Values estimated by a neural network for real and hypothetical materials

compound; space group; functional; bulk elastic modulus [GPa]
Cs5Li15Y3ScS16; P21; ML-r²SCAN+rVV10; 37.0
Ta2ZrC3; P6_3/mmc, no. 194; ML-r2SCAN meta-GGA; 300